{"formula": "LaRh6Ge3Ga", "sg": "P-6m2", "xc": "ML-r2SCAN", "plasma frequency along the direction where it is highest [eV]": 3.43}
{"formula": "PdAgGe", "sg": "I4mm", "xc": "ML-r2SCAN", "plasma frequency along the direction where it is highest [eV]": 7.10}
{"formula": "YSc5Fe6", "sg": "Cmmm", "xc": "ML-r2SCAN", "plasma frequency along the direction where it is highest [eV]": 4.19}
{"formula": "HoMnCu4P3", "sg": "Pnma", "xc": "ML-r2SCAN", "plasma frequency along the direction where it is highest [eV]": 1.37}
{"formula": "SrFeCoGe2", "sg": "P4122", "xc": "ML-r2SCAN", "plasma frequency along the direction where it is highest [eV]": 2.04}
{"formula": "Ni9LaSi2", "sg": "P4/mmm", "xc": "ML-r2SCAN", "plasma frequency along the direction where it is highest [eV]": 2.56}
{"formula": "Sr5In6", "sg": "Immm", "xc": "ML-r2SCAN", "plasma frequency along the direction where it is highest [eV]": 4.26}
{"formula": "La2Pt4B3P", "sg": "P-4m2", "xc": "ML-r2SCAN", "plasma frequency along the direction where it is highest [eV]": 4.79}